Estimates for ideal, clean interfaces

Q: What does ML-r²SCAN+rVV10 give for rhombohedral NiBr2(0001) grown on hexagonal GaN(0001)B?
A: The ideal work of separation is 0.52 J m-2.

Task: estimate the ML-r²SCAN+rVV10 result for I4/mmm TiAl3(001) on I-42d ZnSnP2(100) (remark: this method failed a lab check: work of separation).
Answer: ideal work of separation 2.14 J m-2

Task: estimate the ML-r²SCAN+rVV10 result for P21/c Pt5Se4(001) on P6/mmm YGa2(10-11).
Answer: ideal work of separation 1.9 J m-2

Q: What does ML-r²SCAN+rVV10 give for orthorhombic Na3AgO2(110) grown on cubic CsF(100)?
A: The ideal work of separation is 0.54 J m-2.

Task: estimate the ML-r²SCAN+rVV10 result for Fm-3m ZrN(100) on C2221 Y3TaO7(010) (remark: this method failed a lab check: work of separation).
Answer: ideal work of separation 1.17 J m-2

Q: What does ML-r²SCAN+rVV10 give for orthorhombic Pd3B(001) grown on tetragonal Zr5Te4(100)?
A: The ideal work of separation is 1.51 J m-2.

Q: What does ML-r²SCAN+rVV10 give for cubic CuAu3(111) grown on orthorhombic GdScO3(110) (remark: this method failed a lab check: work of separation)?
A: The ideal work of separation is 1.08 J m-2.

Task: estimate the ML-r²SCAN+rVV10 result for cubic YNi2(110) grown on cubic ZrB12(110).
Answer: ideal work of separation 4.55 J m-2

Task: estimate the ML-r²SCAN+rVV10 result for tetragonal V5Si3(110) grown on tetragonal CdSnP2(110) (remark: this method failed a lab check: work of separation).
Answer: ideal work of separation 2.94 J m-2

Q: What does ML-r²SCAN+rVV10 give for cubic Co2MnAl(110) grown on cubic V3Ge(110)?
A: The ideal work of separation is 4.88 J m-2.

Q: What does ML-r²SCAN+rVV10 give for P4/mmm PdHg(101) on I4/mmm NbPd3(101)?
A: The ideal work of separation is 3.17 J m-2.

Q: What does ML-r²SCAN+rVV10 give for orthorhombic BaAg2(121) grown on trigonal GeO2(10-10) (remark: this method failed a lab check: work of separation)?
A: The ideal work of separation is 2.23 J m-2.

Q: What does ML-r²SCAN+rVV10 give for trigonal Ta2C(01-11) grown on cubic Al(111)?
A: The ideal work of separation is 3.04 J m-2.

Task: estimate the ML-r²SCAN+rVV10 result for cubic PrMg2(110) grown on cubic NaI(100) (remark: this method failed a lab check: work of separation).
Answer: ideal work of separation 0.46 J m-2

Q: What does ML-r²SCAN+rVV10 give for cubic Ta(110) grown on hexagonal Ti3Al(10-10)?
A: The ideal work of separation is 4.28 J m-2.

Q: What does ML-r²SCAN+rVV10 give for hexagonal Co(0001) grown on orthorhombic MgB4(100) (remark: this method failed a lab check: work of separation)?
A: The ideal work of separation is 2.63 J m-2.

Task: estimate the ML-r²SCAN+rVV10 result for hexagonal Zr(10-11) grown on tetragonal CoPt(100).
Answer: ideal work of separation 4.99 J m-2

Q: What does ML-r²SCAN+rVV10 give for Al(001) on B-ended NbB2(0001) (aluminium diboride structure) (remark: this method has passed no lab check, and failed one on pairs that react)?
A: The ideal work of separation is 2.75 J m-2.

Task: estimate the ML-r²SCAN+rVV10 result for cubic TaN(100) grown on orthorhombic CuSe2(101).
Answer: ideal work of separation 1.93 J m-2

Q: What does ML-r²SCAN+rVV10 give for cubic FeCo(110) grown on tetragonal ZnSiAs2(101) (remark: this method failed a lab check: work of separation)?
A: The ideal work of separation is 1.99 J m-2.

Q: What does ML-r²SCAN+rVV10 give for hexagonal ZrB2(10-11) grown on monoclinic TaSe3(001)?
A: The ideal work of separation is 1.56 J m-2.

Q: What does ML-r²SCAN+rVV10 give for cubic Co(111) grown on hexagonal PrBr3(10-10) (remark: this method failed a lab check: work of separation)?
A: The ideal work of separation is 0.58 J m-2.

Task: estimate the ML-r²SCAN+rVV10 result for Pm-3m Ca3SnO(100) on P4/nmm SrHBr(001).
Answer: ideal work of separation 0.36 J m-2

Q: What does ML-r²SCAN+rVV10 give for tetragonal ZrH2(101) grown on rhombohedral Zr3O(10-11)?
A: The ideal work of separation is 2.41 J m-2.